ML estimates for possibly hypothetical materials (not simulated directly).

ML-r2SCAN predicts that Ho$_{2}$AlGe$_{2}$ in Immm, No. 71 has a light transmittance τ$_{v}$ of a 10 nm layer of 23.1 %.

ML-r2SCAN predicts that Hf$_{6}$CoRu$_{5}$ in Immm, No. 71 has a density of states at the Fermi energy of 0.287 per eV per atom.